Estimated by a model fitted to DFT

α-Al2O3, La on the Al sublattice and Re occupying one Al site side by side by ML-estimated HSE06 (remark: shallow levels aren't counted) → transition level above valence band (0/-1) 6.42 eV
diamond cubic Si in Fd-3m, complex of a single Bi atom replacing Si and K at an interstitial site at nearest-neighbour separation by ML-estimated HSE06 → binding energy of the 0 complex 0.11 eV